Estimates only: a machine-learned model predicted what each named method would give, and no value below is a calculation or measurement. Some random noise has been added.

The interstitial trapping energy (energy before capture minus energy after, neutral charge states throughout) for a single Ag interstitial attached to the Sn2V cluster in elemental silicon, according to ML-HSE06 hybrid DFT, is about 3.0 eV.
[ML-HSE06 hybrid DFT] The complex binding energy (neutral pair from neutral constituents, energy cost of separating the pair) for the B-Be pair (BGe–BeGe) in zincblende SiGe (an ordered alloy) is about 0.2 eV.
Property: interstitial binding energy (relative to the existing neutral cluster and a distant neutral interstitial, positive if bound); system: the W interstitial held at the GeV complex in diamond cubic Si (Fd-3m); ML-HSE06 hybrid DFT value: 2.94 eV.
With ML-HSE06 hybrid DFT, the binding energy E<sub>b</sub> (neutral pair from neutral constituents, > 0 is attractive) for a defect pair of B in an interstitial position and Re at a substitutional site (B<sub>i</sub>–Re<sub>Ge</sub>) in diamond-cubic germanium (Fd-3m) is 2.5 eV.
Checked the ML-HSE06 hybrid DFT binding energy of the complex (> 0 is attractive) for neutral defects for Sc on Ge's site next to Sr on Si's site in zinc-blende SiGe (F-43m, an ordered alloy) and got 2.8 eV.
The E$_b$ (neutral defects, positive means attraction) for a pair made of a Sr atom occupying a Ge lattice site and an Ag atom occupying a Ge lattice site in zinc-blende Si$_{0.5}$Ge$_{0.5}$ (alloy in an ordered configuration), according to ML-HSE06 hybrid DFT, is 1.4 eV.
ML-HSE06 hybrid DFT puts the total binding energy for a dopant-vacancy complex of composition S2InV in α-Ge (remark: all defects neutral) at 5.32 eV.
Evaluating the incremental binding energy (separate cluster and interstitial minus the combined complex, all neutral) for Hf at an interstitial site held at a vacancy with three N on neighbouring lattice sites in Si with ML-HSE06 hybrid DFT gives about 2.24 eV.
Using ML-HSE06 hybrid DFT, we find that the interstitial trapping energy for an interstitial Nb atom attached to a dopant-vacancy complex of composition N4V in Si (remark: all defects neutral) is -0.21 eV.
What does ML-HSE06 hybrid DFT give for the binding energy (positive if they attract) (between neutral defects) of a substitutional Mo atom paired with a substitutional As atom (MoGe–AsGe) in germanium (Ge)? 1.72 eV.
The Eb (> 0 is attractive) for neutral pair from neutral constituents for Br on Ge's site next to Sb on Ge's site in diamond-cubic Ge (Fd-3m), according to ML-HSE06 hybrid DFT, is 0.9 eV.
The ML-HSE06 hybrid DFT value of the binding energy (positive if they attract) (between neutral defects) for the fluorine-silver pair (F(Si)–Ag(Si)) in silicon-I is 2.2 eV.
Within the ML-HSE06 hybrid DFT approximation, the E_bind (positive if bound) for neutral pair from neutral constituents for Y on Ge's site next to interstitial Fe in diamond-cubic Ge (Fd-3m) takes the value 1.84 eV.
For interstitial Pt bound to a vacant site bordered by three Al in substitutional positions in Si (remark: all defects neutral), the incremental interstitial binding energy expected from ML-HSE06 hybrid DFT is 3.8 eV.
The table lists the ML-HSE06 hybrid DFT stepwise interstitial binding energy for an interstitial Au atom trapped by a cluster of two In substituted next to a vacancy in silicon-I (remark: all defects neutral) as 4.0 eV.
